Panel (b): Nb0.78Zr0.22, room-temperature ML-estimated electrical resistivity 90 μΩ·cm.
The tabulated ML-estimated electrical resistivity of K0.92Cs0.08 is 21.2 μΩ cm.